Estimated by a model fitted to DFT

| crystal | functional | remark | result |
|---|---|---|---|
| P63mc CdSe(11-20) on Cmcm La3TaO7(110) | ML-predicted r²SCAN+rVV10 | - | ideal work of separation (W_sep) 0.95 J m-2 |
| PrMg₂(111) on a Pt₃Te₄(0001) substrate | ML-predicted r²SCAN+rVV10 | - | ideal work of separation (W_sep) 1.93 J m-2 |
| V₂AlC(0001) on a LuMg(100) substrate | ML-predicted r²SCAN+rVV10 | - | ideal work of separation (W_sep) 3.26 J m-2 |
| β-Co(100) on a HfPdSn(100) substrate | ML-predicted r²SCAN+rVV10 | this method failed a lab check: work of separation | ideal work of separation (W_sep) 3.41 J m-2 |
| Al(111) on a FeCo(110) substrate | ML-predicted r²SCAN+rVV10 | - | ideal work of separation (W_sep) 3.79 J m-2 |
| PrMg₂(100) on a TaC(100) substrate | ML-predicted r²SCAN+rVV10 | - | ideal work of separation (W_sep) 2.31 J m-2 |
| Th(110) on a TiGe₂(001) substrate | ML-predicted r²SCAN+rVV10 | - | ideal work of separation (W_sep) 2.37 J m-2 |
| Cr(110)–Ni₂B(112) (CuAl2 structure) interface | ML-predicted r²SCAN+rVV10 | this method has passed no lab check, and failed one on pairs that react | separation work 4.52 J m-2 |
| ScB₂(10-11) on a Zr(0001) substrate | ML-predicted r²SCAN+rVV10 | - | ideal work of separation (W_sep) 3.74 J m-2 |
| Tl(0001)–Si-terminated La₂SiO₅(010) (X1 oxyorthosilicate structure) interface | ML-predicted r²SCAN+rVV10 | this method failed a lab check: a work of adhesion's change between two substrates | separation work 0.45 J m-2 |
| PrPt₂(110) on a K₂Te(110) substrate | ML-predicted r²SCAN+rVV10 | this method failed a lab check: work of separation | ideal work of separation (W_sep) 0.96 J m-2 |
| CoAl(100) on a ScGe(001) substrate | ML-predicted r²SCAN+rVV10 | - | ideal work of separation (W_sep) 4.45 J m-2 |
| Cmcm ZrSi2(001) on P4/nmm LaSF(001) | ML-predicted r²SCAN+rVV10 | this method failed a lab check: work of separation | ideal work of separation (W_sep) 0.95 J m-2 |
| tetragonal BaTiO₃(210) on a Li₂Se(110) substrate | ML-predicted r²SCAN+rVV10 | - | ideal work of separation (W_sep) 0.9 J m-2 |
| Ni₂In₃(01-11) on a Pt₂Si(112) substrate | ML-predicted r²SCAN+rVV10 | - | ideal work of separation (W_sep) 2.33 J m-2 |
| BaB₂O₄(11-20) on a SrF₂(111) substrate | ML-predicted r²SCAN+rVV10 | - | ideal work of separation (W_sep) 0.6 J m-2 |
| PrH₂(110) on a Mo(110) substrate | ML-predicted r²SCAN+rVV10 | - | ideal work of separation (W_sep) 2.53 J m-2 |
| MnPd(001) on a Cs(100) substrate | ML-predicted r²SCAN+rVV10 | - | ideal work of separation (W_sep) 1.12 J m-2 |
| Fd-3m LaNi2(100) on Pm-3m Pd3Sn(100) | ML-predicted r²SCAN+rVV10 | - | ideal work of separation (W_sep) 3.31 J m-2 |
| TiS₃(001) on a SiO₂(001) (P4₁2₁2) substrate | ML-predicted r²SCAN+rVV10 | - | ideal work of separation (W_sep) 0.37 J m-2 |
| Ti₅Al₂C₃(0001) on a Rb₂S(110) substrate | ML-predicted r²SCAN+rVV10 | this method failed a lab check: work of separation | ideal work of separation (W_sep) 1.08 J m-2 |
| Cu₃Au(111)–Ti-terminated Ti₃AlC₂(0001) (312 MAX structure) interface | ML-predicted r²SCAN+rVV10 | this method has passed no lab check, and failed one on pairs that react | separation work 4.02 J m-2 |
| MoP(10-10) on a LaZn₅(11-21) substrate | ML-predicted r²SCAN+rVV10 | - | ideal work of separation (W_sep) 2.34 J m-2 |
| FeRh(100) on a ZrTe₃(001) substrate | ML-predicted r²SCAN+rVV10 | - | ideal work of separation (W_sep) 1.73 J m-2 |